Formula & Space group & Case & Method & Remark & Result \\
\hline
a-Ge$_{12}$Se$_{81}$S$_{7}$ & - & - & ML-r2SCAN & a learned potential made the glass & static dielectric constant 7.7 \\
Ba$_{2}$Ge$_{2}$Bi & P6$_{3}$/mmc & - & ML-r2SCAN & - & predicted band gap 0.00 eV \\
Mo$_{3}$Os/GaP(001) contact & - & - & ML-r2SCAN with HSE06 band edges & this method failed a lab check & electron barrier 1.17 eV \\
(100) Ac$_{2}$MgN$_{2}$ surface & I4/mmm & - & ML-PBEsol & - & surface energy 0.70 J/m2 \\
NaDyS$_{2}$ & R$\bar{3}$m & - & ML-r2SCAN & - & mean lattice thermal conductivity with one isotope of each element at 300 K by the Boltzmann equation in r2SCAN 4.2 W/(m K) \\
a-Ge$_{27}$As$_{29}$Se$_{44}$ & - & - & ML-r2SCAN+rVV10 & a learned potential made the glass & density 4.52 g/cm³ \\
Ga2TeSe2 & I41md & C on Te's site & ML-r2SCAN+rVV10 with HSE06 band edges & further charges may be stable & transition level above valence band (0/-1) 1.13 eV \\
(10$\bar{1}$0) BaReO$_{3}$ surface & P6$_{3}$/mmc & - & ML-r2SCAN & - & surface energy 1.14 J/m2 \\